Neural-network predictions for materials that may not exist (not simulated directly):

* melt-quenched amorphous Si-La-O-N (cation ratio Si:La = 66:34, N/(N+O) = 0.93): ML-r²SCAN with HSE06's shift (remark: a learned potential made the glass; this method failed a lab check) estimated Eg (Tauc) 3.66 eV